- tetragonal VLaO4 [I-4, #82]: ML-DFT (r2SCAN) (remark: without LO-TO splitting) ω_max(Γ) 880 1/cm
- Ag2InGaS4 [P21/m]: ML-r2SCANh (remark: without LO-TO splitting) ω_max(Γ) 377 1/cm
- CsMo6S12 [I-4]: ML-r2SCAN+rVV10 (remark: without LO-TO splitting) ω_max(Γ) 449 1/cm
- Ca6TeS4 [Cc]: ML-r2SCAN+rVV10 (remark: without LO-TO splitting) ω_max(Γ) 291 1/cm
- orthorhombic Cu2ZnSiCa4 [Pmn2_1, #31]: ML-DFT (r2SCAN) (remark: without LO-TO splitting) ω_max(Γ) 265 1/cm
- monoclinic Li4Ga3Ti3Nb5O25 [Cm, #8]: ML-DFT (r2SCAN) (remark: without LO-TO splitting) ω_max(Γ) 917 1/cm
- monoclinic Tl2UO2F4 [C2/m, #12]: ML-r2SCAN+rVV10 (remark: without LO-TO splitting) ω_max(Γ) 831 1/cm
- monoclinic SmAcBe2O5 [Cc, #9]: ML-DFT (r2SCAN) (remark: without LO-TO splitting) ω_max(Γ) 872 1/cm
- cubic ZrAs12O20 [I23, #197]: ML-r2SCANh (remark: without LO-TO splitting) ω_max(Γ) 833 1/cm
- monoclinic Mg4Co3IrRh4S16 [P2, #3]: ML-r2SCAN+rVV10 (remark: without LO-TO splitting) ω_max(Γ) 415 1/cm
- tetragonal Li5Fe4CoAs5 [P4/n, #85]: ML-r2SCAN+rVV10 (remark: without LO-TO splitting) ω_max(Γ) 372 1/cm
- trigonal Mg3Ga2N4 [P-3m1, #164]: ML-hybrid DFT (HSE06) (remark: without LO-TO splitting) ω_max(Γ) 764 1/cm
- rhombohedral Ca3ZnPdO6 [R-3c, #167]: ML-DFT (r2SCAN) (remark: without LO-TO splitting) ω_max(Γ) 638 1/cm
- Mg2CdF6 [P42/mnm]: ML-DFT (r2SCAN) (remark: without LO-TO splitting) ω_max(Γ) 548 1/cm
- monoclinic NaAlHf2O6 [C2/c, #15]: ML-DFT (r2SCAN) (remark: without LO-TO splitting) ω_max(Γ) 842 1/cm
- orthorhombic AgLa2SbS5 [Pnma, #62]: ML-DFT (r2SCAN) (remark: without LO-TO splitting) ω_max(Γ) 329 1/cm